Estimates, from a fitted model

Columns: ML-estimated lattice constant [Å]; ML-estimated modulus of elasticity [GPa]; ML-estimated bulk modulus [gigapascals]; ML-estimated shear modulus [GPa]; ML-estimated melting temperature T_m [kelvins]
TmCo2Ga20 (Fd-3m): 10.92 110 81 40.1 746
Li2SnPt (F-43m): 6.45 80 90 31.5 1354
PbHf0.07Ti0.93Fe0.002O3 (No. 99): 3.825 110 76 45.6 1395
Ir12P7Rh2 (No. 174): 7.42 230 279 89 1802
Ga7SbAu3 (R-3c): 7.28 64 83 22.1 690
CsF6FeNi (No. 136): 8.38 62 46.8 24.4 1118
BiI6KRb2 (No. 225): 12.14 15 11.3 5.9 806
Cd38Eu9 (No. 194): 5.998 53 43.1 20.2 901